Estimates for ideal, clean interfaces

* LaPd3(110)/Hf(10-11) junction: ML-estimated r²SCAN+rVV10 ideal work of separation 3.89 J/m²
* FeNi3(100)/RbCaF3(100) junction: ML-estimated r²SCAN+rVV10 (remark: this method failed a lab check: work of separation) ideal work of separation 0.64 J/m²
* Pnnm Pd2B(010) on I41/amd YVO4(100): ML-estimated r²SCAN+rVV10 (remark: this method failed a lab check: work of separation) ideal work of separation 0.73 J/m²
* OsSb2(010)/KCl(100) junction: ML-estimated r²SCAN+rVV10 ideal work of separation 0.24 J/m²
* R-3m Bi(01-12) on Pnma Pt3Ge2(100): ML-estimated r²SCAN+rVV10 ideal work of separation 1.91 J/m²
* Pm-3m FeRh(110) on Ibam Ba2ZnBi2(110): ML-estimated r²SCAN+rVV10 (remark: this method failed a lab check: work of separation) ideal work of separation 1.23 J/m²
* V5Si3(100)/RbBr(100) junction: ML-estimated r²SCAN+rVV10 (remark: this method failed a lab check: work of separation) ideal work of separation 0.79 J/m²
* YGa2(10-11)/B6As(01-12) junction: ML-estimated r²SCAN+rVV10 (remark: this method failed a lab check: work of separation) ideal work of separation 2.34 J/m²
* Sr2ZnN2(001)/monoclinic ZrO2(111) junction: ML-estimated r²SCAN+rVV10 ideal work of separation 0.82 J/m²
* Os(10-11)/Ta2B(211) junction: ML-estimated r²SCAN+rVV10 ideal work of separation 6.22 J/m²
* TiAl3(112)/Ir2P(110) junction: ML-estimated r²SCAN+rVV10 ideal work of separation 4.01 J/m²
* Ag(110)/Ti2GaN(10-11) junction: ML-estimated r²SCAN+rVV10 ideal work of separation 1.93 J/m²
* DyH2(111)/Pt5Se4(001) junction: ML-estimated r²SCAN+rVV10 ideal work of separation 1.99 J/m²
* YRh2(110)/ZrB2(10-11) junction: ML-estimated r²SCAN+rVV10 ideal work of separation 3.99 J/m²
* Ni(111) on MoO2(010) (tugarinovite structure): ML-estimated r²SCAN+rVV10 (remark: this method has passed no lab check, and failed one on pairs that react) ideal work of separation 1.85 J/m²
* Fm-3m SrF2(111) on P-3m1 CaMg2Bi2(0001): ML-estimated r²SCAN+rVV10 ideal work of separation 0.62 J/m²
* HoTl(100)/Y2C(10-14) junction: ML-estimated r²SCAN+rVV10 ideal work of separation 2.26 J/m²
* Tl(10-10)/CaH2(100) junction: ML-estimated r²SCAN+rVV10 (remark: this method failed a lab check: work of separation) ideal work of separation 0.49 J/m²
* LiZn(111)/PdAs2(111) junction: ML-estimated r²SCAN+rVV10 ideal work of separation 2.26 J/m²
* KMgH3(100)/AlInP2(100) [zincblende (110)] junction: ML-estimated r²SCAN+rVV10 ideal work of separation 0.58 J/m²
* Ag(001) on SrVO3(110) (cubic perovskite structure): ML-estimated r²SCAN+rVV10 (remark: this method has passed no lab check, and failed one on pairs that react) ideal work of separation 0.79 J/m²
* Ir(001) deposited on LiTaO3(11−20): ML-estimated r²SCAN+rVV10 (remark: this method failed a lab check: a work of adhesion's change between two substrates) ideal work of separation 1.75 J/m²
* Ta2C(10-10)/Mo2C(010) junction: ML-estimated r²SCAN+rVV10 ideal work of separation 5.5 J/m²
* Fm-3m Cu(111) on Fm-3m Ca(111): ML-estimated r²SCAN+rVV10 ideal work of separation 2.26 J/m²